- Zr3Sn2PdPt2Pb in F-43m, at 300 K: ML-DFT (r2SCAN) κ_L (isotopically pure) 9 W/mK
- MgZnMn3O8 in R-3m, at 300 K: ML-r2SCAN+U κ_L (isotopically pure) 18 W/mK